| compound | symmetry | case | method | remark | result |
|---|---|---|---|---|---|
| ZnAgCu2 | Pmmn, #59 | - | ML-r2SCAN meta-GGA | - | shear modulus 35.1 GPa |
| Au3Cu2K | P6/mmm, #191 | - | ML-r2SCAN meta-GGA | - | estimated band gap 0.00 eV |
| Cu5Ga4 | P-1 | neutral Cu vacancy, Cu-rich | ML-r2SCAN meta-GGA | - | formation energy 0.17 eV |
| strontium carbodiimide | R-3m, #166 | lithium substituting for strontium, growth conditions most conducive to defect formation | ML-r²SCAN with HSE06 band edges | further charges may be stable | formation energy with Fermi level in mid gap 2.00 eV |
| LaSrNaH6 | P3, #143 | - | ML-r2SCAN meta-GGA | - | hole mass 1.87 m_e |
| rubidium sulphide(111) surface | Fm-3m, #225 | - | ML-r2SCAN meta-GGA | - | ionization potential 3.01 eV |
| Al3RhY2(11-20) surface | P63/mmc, #194 | - | ML-r2SCAN meta-GGA | - | work function 3.76 eV |
| InAs0.4375P0.5625/GaAs0.9375Sb0.0625 heterojunction, pseudomorphic on In0.9375Ga0.0625P(001) | - | - | ML-HSE06 + spin-orbit coupling | this method failed a lab check | hole barrier from the first layer into the second -0.32 eV |